{"formula": "CaMg2Sb2(0001) with a rhombohedral Al2O3(0001) overlayer", "xc": "ML-r²SCAN+rVV10 with HSE06 band edges", "valence band step from the substrate to the film [eV]": -4.71}
{"formula": "two-layer Nb2CuS4", "xc": "ML-r²SCAN+rVV10", "remark": "this method failed a lab check", "reversible work of separation per unit interface area [J m-2]": 0.404}
{"formula": "Rb2PoI4Cl2", "sg": "I4/mmm", "xc": "ML-r²SCAN+rVV10", "hole mass [m₀]": 1.06}
{"formula": "amorphous Sb56Ti44 oxide", "xc": "ML-DFT-r2SCAN", "remark": "a learned potential made the glass", "ε(0)": 19.3}
{"formula": "GaPtZr", "sg": "P-62m", "xc": "ML-DFT-r2SCAN", "estimated electronic band gap [eV]": 0.00}
{"formula": "In3ZnSr", "sg": "I-4m2", "case": "indium–zinc anti-site defect pair, charge: 0", "xc": "ML-DFT-r2SCAN", "formation energy of a pair of neighbouring anti-site defects [eV]": 0.08}
{"formula": "Li2GeSi", "sg": "P63/mmc", "xc": "ML-r²SCAN, from the Fermi surface", "average plasma frequency ωp [eV]": 3.25}
{"formula": "amorphous tellurium-selenium (35 at.% Te and 65 at.% Se)", "xc": "ML-r²SCAN+rVV10", "remark": "a learned potential made the glass", "material density [g/cm³]": 4.90}
{"formula": "MgN2O6", "sg": "P21/c", "xc": "ML-r²SCAN+U", "formation energy from the elements [eV per atom]": -1.02}
{"formula": "AuRu5Ti6", "sg": "Immm", "xc": "ML-DFT-r2SCAN", "K0 [GPa]": 216}
{"formula": "(20-21)-oriented La2Rb9H3S9 surface", "sg": "P3", "xc": "ML-r²SCAN+rVV10", "ionization energy [eV]": 3.35}
{"formula": "CuIrHf", "sg": "Pnma", "xc": "ML-DFT-r2SCAN", "formation energy from the elements [eV per atom]": -0.62}
{"formula": "CuGdBaTe3", "sg": "Cmcm", "xc": "ML-r²SCAN+rVV10", "remark": "without LO-TO splitting", "top zone-centre optical mode [1/cm]": 155}
{"formula": "Rh(001)/rock salt-structured NaCl(001)", "xc": "ML-r²SCAN+rVV10 with HSE06 band edges", "n-SBH [eV]": 2.67}
{"formula": "Mg3K2Se4", "sg": "Cmcm", "xc": "ML-r²SCAN+rVV10 and HSE06", "electronic dielectric constant": 3.94}
{"formula": "Bi2CoO4", "sg": "C2/c", "xc": "ML-r²SCAN+U", "remark": "without LO-TO splitting", "top zone-centre optical mode [1/cm]": 600}